Machine-learning estimates (not first-principles results).

With ML-r2SCAN with HSE06 band edges, we obtain for a film of TaS2 on ZnTe (001) (remark: this method failed a lab check) an electron barrier height of 1.55 eV.
Calculations on amorphous SiO2 with a crystalline WZr metal gate with ML-r2SCAN (remark: a learned potential made the glass; this method failed a lab check) yield a Φm,eff of 3.72 eV.
With ML-r2SCAN+rVV10, we obtain for non-crystalline Hf0.61Si0.2Zr0.19O2 (remark: a learned potential made the glass) a formation energy per atom (E_form) of -3.55 eV per atom.
Calculations on Br4 Cu4 Zr1 in I-42m, #121 with ML-r2SCAN yield a mean κ_lat at 300 K with no phonon–isotope scattering (r2SCAN phonon BTE) of 0.63 W/m·K.
Calculations on KLaSe2 in R-3m with ML-r2SCAN yield a B0 of 34.4 GPa.
With ML-HSE06, we obtain for a neutral oxygen vacancy (VO) in Am1 Ba2 O6 Ta1 in R-3, #148 (oxygen chemical potential at its upper limit) a formation enthalpy of 5.69 eV.
With ML-r2SCAN, we obtain for the (100) surface of BaBeI4 in Pnma a valence band maximum below the vacuum level of 6.45 eV.
With ML-RPBE, we obtain for the (10-14) surface of ScTaC2 in R-3m an E_ads(C) from RPBE of 2.29 eV.
Calculations on amorphous La0.7Sc0.3O1.5 on GaAs with ML-r2SCAN with hybrid band edges (remark: a learned potential made the glass; this method failed a lab check) yield a conduction band offset (La0.7Sc0.3O1.5 minus GaAs) of 2.00 eV.
Calculations on a film of Ta3B4 on InAlP2 (001) with ML-r2SCAN yield an areal energy density of the interface of 1.44 J m-2.
With ML-r2SCAN+rVV10, we obtain for CsK2Au3Bi2 in R-3m a hole mass of 0.40 mₑ.
With ML-r2SCAN, we obtain for the (10-12) surface of FeIr3 in P63/mmc a specific surface energy of 2.68 J m-2.
With ML-HSE06, we obtain for Al1 Am3 O6 in Cmc21, #36 an estimated bandgap of 2.38 eV.
With ML-PBEsol, we obtain for Rb2 S3 Se3 U3 in C2/m, #12 a resistivity ρ at 300 K of 139 micro-ohm cm.
With ML-r2SCAN, we obtain for Li5PaS5 in C2/m a high-frequency dielectric constant of 4.83.
Calculations on the (11-20) surface plane of Al1 Fe1 O6 Zn3 in R3m, #160 with ML-r2SCAN yield a valence band maximum below the vacuum level of 5.40 eV.
With ML-r2SCAN+rVV10 with HSE06 band edges, we obtain for Pb(111) on HfGeO4(001) (scheelite structure) an electron barrier height of 1.41 eV.
Calculations on C2 In1 Li1 N2 in P63/mmc, #194 with ML-r2SCAN yield an E_form of -0.10 eV per atom.
With ML-r2SCAN, we obtain for Co2 Ge5 Mn3 in P21/m, #11 (remark: without LO-TO splitting) an ω_max(Γ) of 305 1/cm.
With ML-r2SCAN, we obtain for an amorphous SiO2/HfO2 stack with an oxide layer whose cations are 75% titanium and 25% ytterbium (remark: a learned potential made the glass; this method failed a lab check; the HfO2 is largely crystalline) a gate threshold voltage shift of -0.066 V.
With ML-r2SCAN+rVV10, we obtain for amorphous Si69Al22B9 oxide (remark: a learned potential made the glass) a Young's modulus (Y) of 68 GPa.
With ML-r2SCAN, we obtain for the (01-15) surface plane of Bi1 Ca4 La1 O12 Ta2 in R3, #146 (from the bulk band edges) a valence band maximum below the vacuum level of 5.43 eV.
With ML-PBE0, we obtain for As1 Li6 Nb1 O12 Sr4 in P-1, #2 (remark: without LO-TO splitting) an ω_max(Γ) of 776 1/cm.
With ML-RPBE, we obtain for the (211) surface plane of Ag3 F12 Ni4 in Im-3, #204 an E_ads of OH (RPBE) of 0.75 eV.